A fitted model's guesses for possibly hypothetical materials

ML-r2SCAN+rVV10 run on glassy WO3-MgO (molar ratio 88:12) (remark: a learned potential made the glass) finished: modulus of elasticity in tension = 39.6 GPa
ML-r2SCAN+rVV10 run on Cu2CdSiS4(010) (Pmn21) covered by CaMoO4(112) (I41/a) (remark: this method failed a lab check) finished: work per unit area to separate the interface into two free surfaces = 0.52 J/m^2
ML-r2SCAN run on amorphous SiO2/HfO2 stack with an oxide layer whose cations are 50% silver and 50% lanthanum (remark: a learned potential made the glass; this method failed a lab check; the HfO2 is largely crystalline) finished: Vth change = -0.872 V
ML-r2SCAN and HSE06 run on Zn2Ba2OSe2F2 [I4/mmm, #139] finished: electronic part of the relative permittivity (εel) = 4.54
ML-r2SCAN with hybrid band edges run on amorphous Lu0.9Zr0.1O2 on GaAs (remark: a learned potential made the glass; this method failed a lab check) finished: CBO (Lu0.9Zr0.1O2 relative to GaAs) = 2.03 eV
ML-r2SCAN run on Hf2Sc4SiP3 [P4/mbm] finished: electrical resistivity at 300 K = 43.7 uOhm cm
ML-r2SCAN with hybrid band edges run on film of amorphous HfBeO3 on ML WS2 (remark: a learned potential made the glass; this method failed a lab check) finished: CBO (HfBeO3 relative to WS2) = 2.41 eV
ML-r2SCAN run on LaB6/AlGaN2(10-10) Schottky contact finished: interfacial energy per unit area (γ_int) = 1.89 J/m^2
ML-r2SCAN+rVV10 run on spinel Cr2CuTe4 finished: enthalpy of formation = -0.38 eV per atom
ML-r2SCAN run on amorphous ZrO2 with a crystalline Ta3ZrN4 overlayer, with 2 interfacial O atoms per nm² (remark: a learned potential made the glass; this method failed a lab check) finished: effective workfunction Φ_eff = 3.98 eV
ML-r2SCAN run on Ni2CaSb2O8 [P42/mnm, #136] finished: static dielectric constant ε0 = 11.5
ML-r2SCAN+rVV10 run on amorphous Si54Zn34Al12 oxide (remark: a learned potential made the glass) finished: volumetric mass density = 3.16 g/cc
ML-r2SCAN+rVV10 run on amorphous Te65Ti35 oxide (remark: a learned potential made the glass) finished: E_form = -1.84 eV per atom
ML-HSE06 run on Pb2Cu2Lu2Se3S3 [Cm, #8] finished: electronic part of the relative permittivity (εel) = 8.6
ML-r2SCAN run on Cu5As3O12F [P63/m, #176] finished: effective mass of electrons = 8.5 m_0
ML-r2SCAN run on CrMgTeO6 [P-31c, #163], (0001) surface finished: surface energy per unit area = 0.70 J/m^2
ML-r2SCAN with HSE06's shift run on glassy Y2O3-La2O3 (molar ratio 63:37) (remark: a learned potential made the glass; this method failed a lab check) finished: predicted Tauc bandgap Eg = 5.10 eV
ML-HSE06 + SOC run on Cd0.125Mg0.875S/AlAs0.0625P0.9375 on GaAs(001) (remark: this method failed a lab check) finished: VBO (Cd0.125Mg0.875S relative to AlAs0.0625P0.9375) = -1.66 eV
ML-r2SCAN run on FeZnAc4O [C2/m, #12] finished: predicted Eg = 0.00 eV
ML-r2SCAN+rVV10 run on glassy ZrO2-TiO2-SiO2-HfO2 (molar ratio 73:12:11:4) (remark: a learned potential made the glass) finished: volumetric mass density = 5.16 g/cc
an ML model of the study of adsorption in HSE06 (starting from r2SCAN's structures) run on Zr4C3N [R-3m, #166], (01-18) surface finished: HSE06 adsorption energy of H = -0.47 eV
ML-r2SCAN run on Nd4La2C6O21 [I-42m, #121] finished: enthalpy of formation = -2.68 eV per atom
ML-r2SCAN+rVV10 with HSE06 band edges run on K(110) on CeO2(110) (fluorite structure) finished: n-type Schottky barrier = 0.71 eV
ML-HSE06, on the structure from r2SCAN run on WMoSrO6 [P-31m, #162] finished: electronic contribution to the relative permittivity at the HSE06 level = 4.23
ML-r2SCAN+rVV10 run on interface between Zr(0001) and B2O3(01−11) (remark: this method failed a lab check) finished: reversible work per unit area to separate the interface into two free surfaces = 1.29 J/m^2
ML-r2SCAN with hybrid band edges run on film of amorphous Si0.8Sm0.2O1.9 on InGaAs2 (remark: a learned potential made the glass; this method failed a lab check; 4f levels left out) finished: CBO (Si0.8Sm0.2O1.9 relative to InGaAs2) = 4.14 eV
ML-r2SCAN+rVV10 run on 2L-NbS3 (remark: this method failed a lab check) finished: energy per unit area required to separate the layers = 0.337 J/m^2
ML-r2SCAN run on GaZnY2 [P4/mmm, #123] finished: predicted Eg = 0.00 eV
ML-r2SCAN run on LaBP3W6 [P-6m2, #187] finished: electrical resistivity at 300 K = 49 uOhm cm
ML-r2SCAN run on LiAl2 [I4/mmm], (001) surface finished: surface energy per unit area = 0.84 J/m^2
ML-r2SCANh run on Cr15Sc16N48Te [R3, #146] finished: predicted Eg = 1.27 eV
ML-RPBE run on GaMnFe2 [Fm-3m, #225], (110) surface finished: energy of hydrogen adsorption with the revised Perdew–Burke–Ernzerhof (RPBE) functional = -0.69 eV